A fitted model's guesses for possibly hypothetical materials (not first-principles results)

Pt3La deposited on a-SiO2 was studied in ML-DFT-r2SCAN (remark: a learned potential made the glass; this method failed a lab check), where its effective work function equals 3.7 eV. Within ML-DFT-r2SCAN, crystalline V3Pb deposited on a-HfSiO4 (remark: a learned potential made the glass; this method failed a lab check) is found to have an effective work function of 4.2 eV. largely disordered scandium deposited on a-ZrO2 was studied in ML-DFT-r2SCAN (remark: a learned potential made the glass; this method failed a lab check), where its effective work function equals 3.5 eV. TaW deposited on a-Al2O3, with 4.5 interfacial O atoms per nm² was studied in ML-DFT-r2SCAN (remark: a learned potential made the glass; this method failed a lab check), where its effective work function equals 4.3 eV. Within ML-DFT-r2SCAN, Y3Ga deposited on a-ZrO2 (remark: a learned potential made the glass; this method failed a lab check) is found to have an effective work function of 3.6 eV. Within ML-DFT-r2SCAN, largely disordered La3Ru deposited on a-HfO2, with 7 interfacial O atoms per nm² (remark: a learned potential made the glass; this method failed a lab check) is found to have an effective work function of 3.3 eV. Within ML-DFT-r2SCAN, Ti3Mo deposited on a-ZrO2 (remark: a learned potential made the glass; this method failed a lab check) is found to have an effective work function of 3.8 eV. Within ML-DFT-r2SCAN, Nb3Y deposited on a-ZrO2 (remark: a learned potential made the glass; this method failed a lab check) is found to have an effective work function of 3.6 eV. Within ML-DFT-r2SCAN, MnTa deposited on a-HfO2 (remark: a learned potential made the glass; this method failed a lab check) is found to have an effective work function of 3.8 eV. Hf3Si deposited on a-ZrO2, with 2 interfacial O atoms per nm² was studied in ML-DFT-r2SCAN (remark: a learned potential made the glass; this method failed a lab check), where its effective work function equals 3.6 eV. Within ML-DFT-r2SCAN, Sr3Cd deposited on a-Al2O3, with 4.5 interfacial O atoms per nm² (remark: a learned potential made the glass; this method failed a lab check) is found to have an effective work function of 3.2 eV. Ti3Tl deposited on a-ZrO2, with 7 interfacial O atoms per nm² was studied in ML-DFT-r2SCAN (remark: a learned potential made the glass; this method failed a lab check), where its effective work function equals 3.7 eV. Rh3Pt on amorphous Al2O3 was studied in ML-DFT-r2SCAN (remark: a learned potential made the glass; this method failed a lab check), where its effective work function equals 5.0 eV. Ga3Cu deposited on a-ZrO2, with 7 interfacial O atoms per nm² was studied in ML-DFT-r2SCAN (remark: a learned potential made the glass; this method failed a lab check), where its effective work function equals 4.5 eV. crystalline V on amorphous HfSiO4 with 2 O/nm² between them was studied in ML-DFT-r2SCAN (remark: a learned potential made the glass; this method failed a lab check), where its effective work function equals 4.0 eV. Within ML-DFT-r2SCAN, HfLu on amorphous ZrO2 (remark: a learned potential made the glass; this method failed a lab check) is found to have an effective work function of 3.6 eV. Within ML-DFT-r2SCAN, Ta3Ir on amorphous SiO2 (remark: a learned potential made the glass; this method failed a lab check) is found to have an effective work function of 4.1 eV. Within ML-DFT-r2SCAN, Ba3Sr deposited on a-HfO2, with 4.5 interfacial O atoms per nm² (remark: a learned potential made the glass; this method failed a lab check) is found to have an effective work function of 3.3 eV. Within ML-DFT-r2SCAN, crystalline NbRu on amorphous HfO2 (remark: a learned potential made the glass; this method failed a lab check) is found to have an effective work function of 4.1 eV. Within ML-DFT-r2SCAN, largely disordered BeZr deposited on a-SiO2 (remark: a learned potential made the glass; this method failed a lab check) is found to have an effective work function of 3.5 eV. Within ML-DFT-r2SCAN, Al3Cu on amorphous ZrO2 with 7 O/nm² between them (remark: a learned potential made the glass; this method failed a lab check) is found to have an effective work function of 3.5 eV. Within ML-DFT-r2SCAN, FeY on amorphous ZrO2 (remark: a learned potential made the glass; this method failed a lab check) is found to have an effective work function of 3.5 eV. crystalline Ti3AlC4 deposited on a-ZrO2, with 2 interfacial O atoms per nm² was studied in ML-DFT-r2SCAN (remark: a learned potential made the glass; this method failed a lab check), where its effective work function equals 3.5 eV. Within ML-DFT-r2SCAN, crystalline Rh3Ni deposited on a-ZrO2, with 2 interfacial O atoms per nm² (remark: a learned potential made the glass; this method failed a lab check) is found to have an effective work function of 5.0 eV.